ML-DFT-r2SCAN predicts that the monoclinic C3 Cr1 Tl2 Zr4 (001) surface (space group Cm, #8) has a surface energy per unit area of 1.11 J m-2. ML-DFT-r2SCAN predicts that the (20-23) surface of Mg14FeSb (space group P-6m2) has a surface energy per unit area of 0.69 J m-2. ML-r2SCANh gives HgZnGeS4 (space group I-4) an estimated band-gap energy of 2.63 eV. ML-r2SCAN+rVV10 gives monoclinic Ga8 K1 Li1 O16 Rb6 (space group C2, #5) a hole eff. mass of 8.7 m_e. ML-r2SCAN+U predicts that the monoclinic As2 O8 Sr1 V1 (100) surface (space group P21/c, #14) has a surface energy per unit area of 0.57 J m-2. ML-DFT-r2SCAN gives the monoclinic B1 C1 Mg4 N5 (010) surface (space group P21/c, #14) (from the bulk band edges) an IP of 4.30 eV. ML-DFT-r2SCAN gives the (11-2) surface of Mn4I3N3 (space group C2/m) an electron work function of 4.90 eV. ML-DFT-r2SCAN predicts that Lu3Be on amorphous ZrO2 (remark: a learned potential made the glass) has a work of adhesion W_ad for rigid separation of 4.82 J m-2.